These notes report only estimates from a machine-learned model of what the named methods would give, not calculations or measurements. Some random noise has been added.

Density functional theory with ML-estimated r2SCAN puts the segregation energy (minimum dopant energy over interface sites minus its energy within the semiconductor) for the S_Si substitutional defect at the Ti2In5/Si(001) interface (remark: an idealized interface) at -3.19 eV.
In the case of substitutional In at the Ti3Rh5 (relaxed from COD 1523696)/Si(110) interface (remark: an idealized interface), the segregation energy from ML-estimated r2SCAN is -1.34 eV.
The ML-estimated r2SCAN segregation energy (best interface site versus semiconductor bulk, negative values favour pile-up) for an interstitial F atom in the interfacial region of SrSi/SiGe(110) (remark: an idealized interface) is -1.6 eV.
Note on the Sb_Si substitutional defect at an interface site in the Pd (fcc)/Si(111) stack (remark: an idealized interface): interface segregation energy (referenced to the dopant inside the semiconductor, negative if the best interface site attracts it) with ML-estimated r2SCAN is -0.46 eV.
With ML-estimated r2SCAN, the segregation energy (minimum dopant energy over interface sites minus its energy within the semiconductor) for the CaSi/Ge(001) heterointerface hosting one N atom in place of a host Ge atom (remark: an idealized interface) is about -3.3 eV.
Density functional theory with ML-estimated r2SCAN puts the segregation energy (dopant energy at the best interface site minus that inside the semiconductor) for the Nb_i defect where BaGe meets Si(001) (remark: an idealized interface) at -0.67 eV.
Result for a single S atom replacing Ge at the boundary between Ge(110) and a film of TaC (rock salt) (remark: an idealized interface), ML-estimated r2SCAN level, dopant segregation energy (best interface site relative to the semiconductor interior, negative if the interface is preferred): about -3.49 eV.
The ML-estimated r2SCAN segregation energy per dopant atom for an interstitial Al atom at the plane of contact between MoIr3 and SiGe(001) (remark: an idealized interface) is about -3.88 eV.
